Surrogate-model predictions

| Crystal | Functional | Ideal work of separation [J m-2] |
|---|---|---|
| Pm-3m MgAu(111) on P-3m1 PtTe2(0001) | ML-predicted r2SCAN+rVV10 | 0.9 |